Estimates, from a fitted model

# ML-estimated work function [electronvolts]; ML-estimated thermal conductivity [W/(m K)]; ML-estimated volume per atom [Å³/atom]; ML-estimated Young's modulus [GPa]
LaPt6 (No. 221) 4.55 23.0 17.90 206
MoC 4.98 130 10.25 546
La0.87Sr0.13B6 2.58 75 10.34 299
CeB2 2.19 31.8 12.76 264
CuFPbSe 5.09 0.75 18.57 57
Ge2Lu (I41/amd) 4.13 16.9 19.55 113
Si2Ru 4.96 16.8 13.81 274
BiTeF (P3m1) 5.24 1.04 25.6 34.3
Mn3P2 4.16 5.1 13.02 172
BiAsH9C3I3 4.63 1.47 17.87 13.8
La0.54Sr0.46B6 2.62 42.7 10.09 340
LuO2 4.41 6.8 12.09 210
NiFeO2 4.63 10.8 9.97 170
Sr2SmGaSe5 4.60 0.75 27.0 61
K3LaAs2 2.38 1.19 34.0 32.2
HoGd 3.16 8.3 31.7 60
Ho0.6Y0.4O 2.95 17.8 14.93 196
MgH4C4S4P6 4.89 3.36 18.27 20.2
SnH6C2N2Cl6 5.00 1.03 16.96 13.4
V7Se8 4.69 4.82 17.32 123
La0.5Sr0.5B6 2.63 40.2 10.07 342
Y0.1Au0.9 4.76 47.8 17.89 76